Estimates, from a fitted model

Each compound, then its ML-estimated bulk modulus [GPa]
Cs₂HfCl₅.₄Br₀.₆ = 15
Gd₀.₉₉Y₀.₀₁B₀.₃₅Pd₃ = 150
Cs6SrO4 = 23
SrTi(SiS₃)₃ = 37
Ti₀.₈₂V₀.₁₈ = 100
Sr₀.₂₅Cu₀.₇₅WO₄ = 110
Mn₃Ru₂ = 160
Ca₀.₉₅Fe₀.₀₅O = 120
BaNi₂Sb₂ = 56
SrNaMg2F7 = 71
BeFe₃H₆Se₃O₁₆ = 46
YTlO₂ = 90
Ba2Al0.2Cu3Ag0.8O6.85 = 90
Ba₀.₇Ga₀.₃Se = 38
HoCu₈.₄₆Si₃.₅₄ = 130
PbV₂O₇ = 50
LiNdGa₄O₈ = 120
Au₀.₁Pd₀.₉Te₂ = 63
GeV = 150
RbZnBi = 25
Ce₃Gd₂In₃Te₁₂ = 44
Cs3Pr4Tm3Fe2S15 = 51
Zr₄GaC₃ = 170
KMg₂.₁Tl₀.₈₄Pt₀.₉ = 39